# Estimates from a network trained on simulations for possibly hypothetical materials (not first-principles results)

Q: What does ML-r2SCAN with HSE06 band edges give for Se vacancy in Zn2MgSiSe3S in Cm (in the growth that favours it most) (remark: further charges may be stable)?
A: The formation energy E<sub>f</sub> of the defect with charge +1 for a Fermi level at the top of the valence band is 1.67 eV.